Machine-learning estimates, not calculations

Task: estimate the surrogate HSE result for an In-on-Ga substitution adjacent to a Cl interstitial defect (In_{Ga}–Cl_{i}) in GaN (gallium nitride).
Answer: binding energy (positive if they attract) (between neutral defects) 0.13 eV

Q: What does surrogate HSE give for a Na-on-Hf substitution adjacent to a Si-on-Hf substitution (NaHf–SiHf) in HfO2 (hafnium oxide) (space group Pca21, no. 29)?
A: The binding energy (positive if they attract) (Na_Hf(0) + Si_Hf(0) → Na_Hf–Si_Hf(0)) is 1.49 eV.